Task: estimate the ML model of a learned potential result for a-Al₀.₇Si₀.₂₆Y₀.₀₄Ox.
Answer: mass density (ρ) 2.8 g/cm3

Q: What does ML-r2SCAN give for the (213) Cr₅B₃ surface [I4/mcm, no. 140]?
A: The F adsorption energy (r2SCAN) is -1.9 eV.

Q: What does ML-r²SCAN+U, with HSE06's ε∞ give for MgScVMo₃O₁₄ [Imm2, no. 44]?
A: The εs is 11.

Q: What does ML-r²SCAN with hybrid band edges give for InGaAs₂ covered by Ga₀.₈Al₀.₂O₁.₅ (remark: a learned potential made the glass; this method failed a lab check)?
A: The conduction-band offset ΔEc (barrier for electrons) is 1.0 eV.